Crystal, Symmetry, System, Functional, Result
CaRa2B6O12, "R-3, rhombohedral", 300 K, ML-r2SCAN, κ_L (isotopically pure) 1.73 W/(m·K)
C5H4CdN2O5, "P21/c, monoclinic", temperature: 300, ML-r2SCAN, "Tr(κ_L)/3 of the isotopically pure material at 300 K (BTE, r2SCAN functional) 1.52 W/(m·K)"
AgCuIn2Te4, I-4, -, ML-r2SCAN+rVV10, "Tr(κ_L)/3 of the isotopically pure material at 300 K (BTE, r2SCAN functional) 3.3 W/(m·K)"
Ga4In3As3P4, "P4bm, tetragonal", -, ML-r2SCAN, "Tr(κ_L)/3 of the isotopically pure material at 300 K (BTE, r2SCAN functional) 18.3 W/(m·K)"
Bi2Pb2Te4Se, "P-3m1, trigonal", -, ML-r2SCAN+rVV10, "Tr(κ_L)/3 of the isotopically pure material at 300 K (BTE, r2SCAN functional) 1.00 W/(m·K)"
Tl2SrS2, R-3m, temperature: 300, ML-r2SCAN+rVV10, "Tr(κ_L)/3 of the isotopically pure material at 300 K (BTE, r2SCAN functional) 1.47 W/(m·K)"
Cs3KNaSi6B3P10, P4/nmm, at 300 K, ML-r2SCAN+rVV10, κ_L (isotopically pure) 1.14 W/(m·K)
TaMgYSrO6, "Pc, monoclinic", temperature: 300, ML-r2SCAN, "Tr(κ_L)/3 of the isotopically pure material at 300 K (BTE, r2SCAN functional) 3.7 W/(m·K)"
ReNiAgCaO6, "P21, monoclinic", 300 K, ML-r2SCAN, κ_L (isotopically pure) 2.36 W/(m·K)
LaNaS2, "I-42d, tetragonal", -, ML-r2SCAN, "Tr(κ_L)/3 of the isotopically pure material at 300 K (BTE, r2SCAN functional) 2.09 W/(m·K)"
Au11Rb9Fr2, "P63/mmc, hexagonal", temperature: 300, ML-r2SCAN, "Tr(κ_L)/3 of the isotopically pure material at 300 K (BTE, r2SCAN functional) 0.276 W/(m·K)"
UCe2Se5, "Pnma, orthorhombic", 300 K, ML-r2SCAN, κ_L (isotopically pure) 1.30 W/(m·K)
AlCdAsTe, "R3m, rhombohedral", -, ML-r2SCAN, "Tr(κ_L)/3 of the isotopically pure material at 300 K (BTE, r2SCAN functional) 9.3 W/(m·K)"
Tb14Pb3Se24, "C2, monoclinic", 300 K, ML-r2SCAN+rVV10, κ_L (isotopically pure) 0.75 W/(m·K)
ScAsP4, "P1, triclinic", 300 K, ML-r2SCAN, κ_L (isotopically pure) 9.0 W/(m·K)
Mg2SrSb2, "P-3m1, trigonal", -, ML-r2SCAN, "Tr(κ_L)/3 of the isotopically pure material at 300 K (BTE, r2SCAN functional) 7.1 W/(m·K)"
TiAl2O5, "Cmcm, orthorhombic", 300 K, ML-r2SCAN, κ_L (isotopically pure) 10.6 W/(m·K)
Al2OSe2, "R-3m, rhombohedral", temperature: 300, ML-r2SCAN+rVV10, "Tr(κ_L)/3 of the isotopically pure material at 300 K (BTE, r2SCAN functional) 16.2 W/(m·K)"
Ra2Ga2Se5, Pbca, -, ML-r2SCAN, "Tr(κ_L)/3 of the isotopically pure material at 300 K (BTE, r2SCAN functional) 0.67 W/(m·K)"
YPSe2S2, "P-1, triclinic", -, ML-r2SCAN, "Tr(κ_L)/3 of the isotopically pure material at 300 K (BTE, r2SCAN functional) 1.69 W/(m·K)"
V4Br9Cl3O4, "Ima2, orthorhombic", 300 K, ML-r2SCAN+rVV10, κ_L (isotopically pure) 0.78 W/(m·K)
RbAg3ZrS4, P-43m, at 300 K, ML-r2SCAN+rVV10, κ_L (isotopically pure) 0.58 W/(m·K)
CoK6Te4, "P63mc, hexagonal", 300 K, ML-r2SCAN+rVV10, κ_L (isotopically pure) 0.73 W/(m·K)
Ga6SeO12, "R-3, rhombohedral", 300 K, ML-r2SCAN, κ_L (isotopically pure) 6.6 W/(m·K)